Output of a DFT surrogate.

Calculations on Ba2SiTe2Se2 (space group P21/m, No. 11) with ML-r²SCAN+rVV10 yield a constant-volume specific heat (Cv, 298 K) of 0.232 J/g·K. With ML-r²SCAN, we obtain for Zr3Pt2PdAl3 (space group P-62m, No. 189) an imaginary part of the dielectric constant at a wavelength of 633 nm of 27.3. Calculations on La4N2Te2O (space group Cc, No. 9) (at 300 K) with ML-r²SCAN+rVV10 yield a c-axis phonon thermal conductivity kph of 2.04 W/mK. Calculations on In2MgRh5Si2 (space group P4/mbm, No. 127) with ML-r²SCAN yield a minimum Drude plasma frequency over polarization directions of 2.29 eV. With ML-r²SCAN, we obtain for K2GeSi3O9 (space group P63/m, No. 176) (at 300 K) a Λ_median of heat-carrying phonons of 20.1 nm. Calculations on CaLaMnAl2As3P (space group P21/c, No. 14) with ML-HSE06 yield a n of 3.34. With ML-r²SCAN, we obtain for Sr3TeO6 (space group P3, No. 143) a vibrational free energy F_vib at T = 50 K of 57.7 meV per atom. Calculations on Ba2YThF11 (space group R-3c, No. 167) with ML-r²SCAN yield a bulk-to-shear modulus ratio of 2.40.